Surrogate-model predictions

surrogate r2SCAN run on SiC (F-43m), N migration by the interstitial mechanism, 3C, charge +3 finished: kinetic barrier to long-range diffusion = 2.55 eV
ML-HSE06 run on Si, Al_i carrying total charge -1, diamond-cubic finished: migration enthalpy = 1.08 eV
estimated r2SCAN run on Al2O3 (C2/m), Na_Al–V_Al complex in the -5 charge state, θ-phase finished: long-range migration barrier = 2.69 eV
ML-r2SCAN run on SiGe (F-43m), Co_int in charge state 0, ordered zinc-blende finished: energy barrier for diffusion (excluding formation) = 0.41 eV